Estimates for ideal, clean interfaces

Compound & Functional & Remark & Ideal work of separation [J m-2] \\
\hline
Au (111) coating on C49-structured HfSi$_{2}$ (111) & ML-estimated r2SCAN+rVV10 & this method has passed no lab check, and failed one on pairs that react & 2.29 \\
Fm-3m DyH2(110) on Pm-3m HoTl(111) & ML-estimated r2SCAN+rVV10 & - & 1.51 \\
P63/mmc Re(10-10) on P-31m SrSb2O6(11-20) & ML-estimated r2SCAN+rVV10 & this method failed a lab check: work of separation & 3.03 \\
BaMgF$_{4}$ (010)/Ba$_{2}$BiSbO$_{6}$ (11$\bar{2}$0) interface & ML-estimated r2SCAN+rVV10 & - & 0.77 \\
MgSe (100)/NaRhO$_{2}$ (0001) interface & ML-estimated r2SCAN+rVV10 & - & 0.61 \\
Pd$_{7}$Se$_{2}$ (10$\bar{1}$)/t-HfO$_{2}$ (100) interface & ML-estimated r2SCAN+rVV10 & this method failed a lab check: work of separation & 1.23 \\
CuPd (110) coating on Mg-terminated aluminium diboride-structured MgB$_{2}$ (0001) & ML-estimated r2SCAN+rVV10 & this method has passed no lab check, and failed one on pairs that react & 3.48 \\
Mo (110)/AgInSe$_{2}$ (101) interface & ML-estimated r2SCAN+rVV10 & this method failed a lab check: work of separation & 2.44 \\
ZrNi$_{3}$ (10$\bar{1}$0)/KMgH$_{3}$ (110) interface & ML-estimated r2SCAN+rVV10 & this method failed a lab check: work of separation & 1.88 \\
Fm-3m Tl2PtCl6(111) on Cccm SrGa2Te4(010) & ML-estimated r2SCAN+rVV10 & - & 0.49 \\
Cmcm ScSi(010) on P4/mmm CuAu(110) & ML-estimated r2SCAN+rVV10 & - & 2.49 \\
CdO (100)/cubic ZnS (100) interface & ML-estimated r2SCAN+rVV10 & - & 0.98 \\
Al(111) on KBr(110) (rock salt structure) & ML-estimated r2SCAN+rVV10 & this method failed a lab check: a work of adhesion's change between two substrates & 0.32 \\
Au (111)/RbHoS$_{2}$ (0001) interface & ML-estimated r2SCAN+rVV10 & this method failed a lab check: work of separation & 0.35 \\
Pmn21 Te2SO7(110) on Pbcn AlTaO4(001) & ML-estimated r2SCAN+rVV10 & - & 0.72 \\
In (001)/CaWO$_{4}$ (101) interface & ML-estimated r2SCAN+rVV10 & this method failed a lab check: work of separation & 0.44 \\
R-3m AgInO2(01-12) on I41/a ZrGeO4(112) & ML-estimated r2SCAN+rVV10 & - & 1.46 \\
HfS$_{2}$ (0001)/ZnSe$_{2}$ (100) interface & ML-estimated r2SCAN+rVV10 & - & 0.27 \\
P-3m1 CaO2H2(0001) on I41/amd YPO4(100) & ML-estimated r2SCAN+rVV10 & - & 0.53 \\
HfN (100)/HfSe$_{2}$ (0001) interface & ML-estimated r2SCAN+rVV10 & this method failed a lab check: work of separation & 1.46 \\
NbAs (101)/TaP (103) interface & ML-estimated r2SCAN+rVV10 & - & 2.12 \\
CrB$_{4}$ (101)/SrNbO$_{3}$ (010) interface & ML-estimated r2SCAN+rVV10 & - & 2.15 \\
TiSe (10$\bar{1}$0)/NiGe (011) interface & ML-estimated r2SCAN+rVV10 & - & 1.09 \\
IrO$_{2}$ (100)/CuAu (101) interface & ML-estimated r2SCAN+rVV10 & - & 1.83 \\